Surrogate-model predictions

According to surrogate r2SCAN+rVV10, an Ag3PSe4 (010)/AlP (111)A stack has a work of separation (WoS) of 1.1 J/m².